{"compound": "strontium oxide", "space_group": "Fm-3m, No. 225", "system": "La incorporated on the Sr sublattice (La_Sr)", "method": "ML-r2SCAN with HSE06 band edges", "remark": "further charges may be stable", "trap level Et − Ev (+/0) [eV]": 4.79}
{"compound": "Cu8GeSe6", "space_group": "Pna2_1, No. 33", "system": "Se-on-Ge antisite (Se_Ge)", "method": "ML-r2SCAN with HSE06 band edges", "remark": "further charges may be stable", "trap level Et − Ev (+/0) [eV]": 0.33}
{"compound": "Te2SO7", "space_group": "Pmn2_1, No. 31", "system": "Ni incorporated on the Te sublattice (Ni_Te)", "method": "ML-DD-RSH-CAM", "remark": "further charges may be stable", "trap level Et − Ev (+/0) [eV]": 0.78}
{"compound": "gallium nitride", "space_group": "F-43m, No. 216", "system": "P incorporated on the N sublattice (P_N)", "method": "ML-HSE06", "remark": "further charges may be stable", "trap level Et − Ev (+/0) [eV]": 0.45}